Read every value below as a machine-learned estimate of what the stated method would give, not as a calculation or measurement. Some random noise has been added.

For the complex formed by Ru at a substitutional site and vanadium at an interstitial site in diamond cubic silicon, the binding energy (positive if they attract) (between neutral defects) at the ML-HSE06 level of theory is 1.98 eV.
We consider a complex of palladium on a lattice site and interstitial tungsten in diamond-cubic Ge (Fd$\bar{3}$m), for which the ML-HSE06 binding energy (positive if they attract) (between neutral defects) is 2.0 eV.
The ML-HSE06 data give the interstitial detachment energy (cost of moving the added interstitial far from the cluster, all species neutral) for a single niobium interstitial trapped by the vacancy-centred BiV cluster in Si-I as 2.7 eV.
For the P_{Si}–Scᵢ pair in zinc-blende Si₀.₅Ge₀.₅ (F4̄3m, an ordered alloy), the ML-HSE06 binding energy Eb for neutral pair from neutral constituents (energy released on pairing) is about 0.48 eV.
In the case of a substitutional Ru impurity at the Si site next to a substitutional Ca impurity at the Si site in zinc-blende Si₀.₅Ge₀.₅ (an ordered alloy), the pair binding energy (neutral pair from neutral constituents, energy cost of separating the pair) from ML-HSE06 is about 0.8 eV.
Modelling a dopant-vacancy complex of composition Be3V in diamond cubic Si (Fd-3m) after capturing interstitial nickel with ML-HSE06, one finds that the trap binding energy (last interstitial only, all species neutral, positive if trapped) is about 1.4 eV.
Modelling Sc on Ge's site next to interstitial Au in zinc-blende SiGe (F-43m, an ordered alloy) with ML-HSE06, one finds that the association energy (energy released on pairing) for neutral pair from neutral constituents is about 3.1 eV.
Method: ML-HSE06; property: binding energy of the complex (> 0 is attractive) for neutral pair from neutral constituents; structure: Ba on Ge's site next to interstitial F in diamond-cubic Ge (Fd-3m); value: about 1.8 eV.
Modelling the complex formed by a substitutional Mn impurity and Nb in an interstitial position in diamond cubic Si (Fd-3m) with ML-HSE06, one finds that the pairing energy (neutral pair from neutral constituents, positive means attraction) is about 2.5 eV.
The ML-HSE06 result for the pairing energy (energy cost of separating the pair) for neutral pair from neutral constituents of Bi on Si's site next to Ge on Si's site in diamond cubic Si (Fd-3m) is about 0.7 eV.
The ML-HSE06 prediction for the neutral-interstitial binding energy of a single sodium interstitial bound to a complex of one vacancy and four In on adjoining lattice sites in α-Ge is 1.3 eV.
For the complex binding energy (neutral defects, positive means attraction) of a Bi substitutional next to an Al interstitial defect in Ge, ML-HSE06 yields about 0.5 eV.
This section concerns a pair made of an iron interstitial defect and substitutional fluorine in α-Ge, whose complex binding energy (neutral defects, > 0 is attractive) in ML-HSE06 is about 2.1 eV.
This section concerns Ca on Ge's site next to Hf on Si's site in zinc-blende SiGe (F-43m, an ordered alloy), whose binding energy Eb for neutral defects (energy cost of separating the pair) in ML-HSE06 is 2.7 eV.
Note that the ML-HSE06 pairing energy (neutral pair from neutral constituents, energy cost of separating the pair) for a substitutional Cr dopant adjacent to a substitutional Cu dopant in germanium is 0.5 eV.
The short answer is that the ML-HSE06 binding energy (positive if bound) for neutral pair from neutral constituents for the scandium–chromium complex (ScSi–CrSi) in elemental silicon-I is 2.4 eV.
Checked the ML-HSE06 binding energy (isolated defects minus complex) for neutral pair from neutral constituents for Mn incorporated on the Si sublattice paired with Mg incorporated on the Si sublattice in zinc-blende SiGe (F-43m, alloy in an ordered configuration) and got 0.6 eV.
The ML-HSE06 Eb for neutral defects (positive = bound) for the Sn_Si–Sn_Si center in Si is 0.0 eV.
